Estimates, from a fitted model

# ML-estimated atomic volume Ω [Å³]; ML-estimated energy of formation [eV/atom]; ML-estimated modulus of compression [GPa]; ML-estimated nanoindentation hardness [GPa]
Nd3Ag4In4 is 23.4 -0.46 68 2.86
NH4NiC5O5Cl is 11.80 -0.65 22.4 2.66
NaHg2NO5 is 14.06 -0.68 44.3 1.10
La2YbGd4Fe3O15 is 13.38 -3.21 152 8.6
LiY(Te2O5)2 is 15.40 -1.75 43.9 4.05
Li2TeMo2V2O14 is 12.74 -2.04 53 3.67
K3La(AsO4)2 is 16.06 -2.33 53 2.56
Ho11Co4Se9 is 22.5 -1.48 73 4.09
KCaHg2B2O6Br is 15.61 -2.01 58 2.97
Ba5Dy4Hf3Si6O29 is 14.44 -3.57 109 7.0
S5H6AsCl is 16.40 -0.20 11.6 0.65
K6In5Si2 is 34.7 -0.20 19.8 1.35
MnAg7S6O25 is 13.18 -1.14 45.7 1.76
GaO3 is 10.79 -1.22 93 7.3
IrFe2(SeO3)4 is 13.61 -1.09 45.9 4.20
Co0.9Er0.1As is 14.25 -0.40 142 8.4
C3H5SBr4O3 is 16.49 -0.42 9.5 1.04
Mg5Cu6S12 is 18.98 -0.84 72 2.21
Mg2BeSi2O7 is 10.29 -3.19 146 10.9
SrAs2O6 is 12.37 -2.05 114 5.4
SbSe3CNF6 is 18.59 -1.16 14.0 1.19
W0.92Mo0.08Se2 is 20.2 -0.65 49.8 4.13
GdRh2Ge1.4Si0.6 is 16.95 -0.97 137 6.1
RbTaSe3 is 28.5 -1.10 25.4 1.32